Estimated by a model fitted to DFT

crystal & case & theory & result \\
\hline
silicon & nearest-neighbor pair of B substituting for Si and substitutional Ag on the Si sublattice & ML-HSE06 & binding energy (positive if they attract) (between neutral defects) 0.8 eV \\
wurtzite ZnO & F_O-Be_i complex & estimated HSE06 & binding energy of the pair in charge state +3 -1.1 eV \\